# Properties predicted by machine learning (not calculations)

When ZrAs2O7 (space group C2/c, #15) is calculated with ML-r²SCAN+U, the ε_∞ is 3.3.

We ran ML-r²SCAN on Li2Tl2NpS4 (space group P1, #1) and found that its ε_elec from r2SCAN is 6.4.

When NaZn3GaS5 (space group P1) is calculated with ML-r²SCAN, the ε_∞ is 5.0.

When ordered Hg0.5Zn0.5Se (space group Pmc2_1, #26) is calculated with ML-HSE06, the ε_∞ is 7.5.

When Ni6Al2O9 (space group P-31m, #162) is calculated with ML-HSE06, the ε_∞ is 4.1.

When ordered K0.75Na0.25Br (space group Pnnm, #58) is calculated with ML-HSE06, the ε_∞ is 2.5.

When Ba6Nb3Co3MoS21 (space group P2_1, #4) is calculated with ML-r²SCAN and HSE06, the ε_∞ is 7.0.

When SbPO4 (space group P2_1/m, #11) is calculated with ML-r²SCAN and r²SCAN+rVV10, the ε_∞ is 3.5.

We ran ML-r²SCAN and r²SCAN+rVV10 on RbErHgTe3 (space group Cmcm) and found that its ε_∞ is 7.1.

We ran ML-HSE06 on GeAlO3 (space group P2_1/c, #14) and found that its ε_∞ is 3.2.

We ran ML-HSE06 on ordered SrTe0.5Se0.5 (space group R3m, #160) and found that its ε_∞ is 4.9.

When NaLuCl4 (space group Pbcn, #60) is calculated with ML-HSE06, the ε_∞ is 2.7.

We ran ML-r²SCAN and PBEsol+U on LuMoO3 (space group P6_322, #182) and found that its ε_∞ is 5.7.

When BrClOF2 (space group Pmm2, #25) is calculated with ML-HSE06, the ε_∞ is 3.3.

We ran ML-r²SCAN on Sc2SnClF7 (space group Cc, #9) and found that its ε_elec from r2SCAN is 2.8.

We ran ML-HSE06 on KBe2O2 (space group Pnma, #62) and found that its ε_∞ is 3.0.